Estimated by a model fitted to DFT

C2/m In2Si2O7(110) on Fdd2 PtF4(010) / estimated r²SCAN+rVV10 / work of separation per unit area: 0.42 J m⁻²
P4/mmm BaNb4O6(001) with a Pa-3 PdAs2(110) overlayer / estimated r²SCAN+rVV10 / work of separation per unit area: 0.89 J m⁻²
V(110) coating on B-terminated rhombohedral MoB2-structured MoB2(0001) / estimated r²SCAN+rVV10 (remark: this method has passed no lab check, and failed one on pairs that react) / interface separation energy: 6.09 J m⁻²
F-43m CuBr(110) with a P-43m Cu3NbSe4(110) overlayer / estimated r²SCAN+rVV10 / work of separation per unit area: 0.51 J m⁻²
I4/mcm Mo5Ge3(110) on P41212 SiO2(100) / estimated r²SCAN+rVV10 (remark: this method failed a lab check: work of separation) / work of separation per unit area: 2.61 J m⁻²
I4/mcm BaTe2(101) with a Pnma FeB(001) overlayer / estimated r²SCAN+rVV10 (remark: this method failed a lab check: work of separation) / work of separation per unit area: 1.46 J m⁻²
P-31m Ta2N(10-10) with a Pa-3 PdAs2(110) overlayer / estimated r²SCAN+rVV10 / work of separation per unit area: 2.7 J m⁻²
Pm-3m CsAu(110) with an I4/mmm In(110) overlayer / estimated r²SCAN+rVV10 (remark: this method failed a lab check: work of separation) / work of separation per unit area: 0.77 J m⁻²
Pm-3m LaPb3(110) with a P-3m1 ZrTe2(0001) overlayer / estimated r²SCAN+rVV10 / work of separation per unit area: 0.84 J m⁻²
Fm-3m Cu(110) with a P-31m Ta2N(10-10) overlayer / estimated r²SCAN+rVV10 / work of separation per unit area: 3.3 J m⁻²
La(001) on TiSi2(001) (C54 structure) / estimated r²SCAN+rVV10 (remark: this method has passed no lab check, and failed one on pairs that react) / interface separation energy: 2.33 J m⁻²
Fm-3m NbN(100) with a Fm-3m Ir(111) overlayer / estimated r²SCAN+rVV10 / work of separation per unit area: 3.89 J m⁻²
Pnma SrCaGe(100) with a Cmc2_1 WP2(010) overlayer / estimated r²SCAN+rVV10 (remark: this method failed a lab check: work of separation) / work of separation per unit area: 1.58 J m⁻²
P6_3/mmc MoS2(0001) with a F-43m GaN(111)A overlayer / estimated r²SCAN+rVV10 / work of separation per unit area: 0.66 J m⁻²
Rh(111) on LiYF4(112) (scheelite structure) / estimated r²SCAN+rVV10 (remark: this method failed a lab check: a work of adhesion's change between two substrates) / interface separation energy: 0.59 J m⁻²
Pbcn Mo2C(010) with a P6_3/m Ti3Se4(10-10) overlayer / estimated r²SCAN+rVV10 / work of separation per unit area: 2.45 J m⁻²
Fm-3m SrO(100) on Fm-3m Rb2PtCl6(111) / estimated r²SCAN+rVV10 / work of separation per unit area: 0.5 J m⁻²
Fm-3m Co(110) with a Pm-3m VTc(100) overlayer / estimated r²SCAN+rVV10 / work of separation per unit area: 4.87 J m⁻²
Pm-3m CsCl(110) with a Fm-3m SrCl2(110) overlayer / estimated r²SCAN+rVV10 / work of separation per unit area: 0.44 J m⁻²
Fm-3m CdF2(110) with a R-3m GeSb2Te4(0001) overlayer / estimated r²SCAN+rVV10 / work of separation per unit area: 0.39 J m⁻²
Pnma YScO3(110) with a P6/mmm LaZn5(0001) overlayer / estimated r²SCAN+rVV10 (remark: this method failed a lab check: work of separation) / work of separation per unit area: 1.65 J m⁻²
Im-3m Li(100) on Im-3m Na(100) / estimated r²SCAN+rVV10 / work of separation per unit area: 0.55 J m⁻²
P-6m2 NbN(10-10) on Pbcn W2C(101) / estimated r²SCAN+rVV10 / work of separation per unit area: 3.65 J m⁻²
F-43m BeTe(110) with a C2/c ZrMo2O8(001) overlayer / estimated r²SCAN+rVV10 / work of separation per unit area: 0.72 J m⁻²